Surrogate-model predictions

formula; theory; remark; work of interfacial separation [J/m²]
Ta2GaC(0001) on NdPt2(110); ML-r²SCAN+rVV10; -; 4.23
TaO2(100) on TiGa3(001); ML-r²SCAN+rVV10; -; 1.8
Mo3Si(110) on LiTl(110); ML-r²SCAN+rVV10; -; 2.5
Fd-3m LaRu2(111) on Cmcm ScSi(010); ML-r²SCAN+rVV10; -; 2.24
RbErS2(0001) on YN(100); ML-r²SCAN+rVV10; -; 0.17
Ti3InN(110) on Mg2Sn(110); ML-r²SCAN+rVV10; this method failed a lab check: work of separation; 2.28
YH2(111) on Cd(10-11); ML-r²SCAN+rVV10; -; 1.37
R-3m RbErO2(0001) on R-3m NaErS2(0001); ML-r²SCAN+rVV10; -; 1.01
AgSbF6(110) on RbLaSe2(10-14); ML-r²SCAN+rVV10; -; 0.55
Fm-3m Pt(100) on P63mc BeO(0001)B; ML-r²SCAN+rVV10; this method failed a lab check: work of separation; 1.19
Fm-3m Co(110) on P63mc MgTe(10-10); ML-r²SCAN+rVV10; this method failed a lab check: work of separation; 1.28
CoSn2(110) on Ta2N(0001); ML-r²SCAN+rVV10; -; 3.91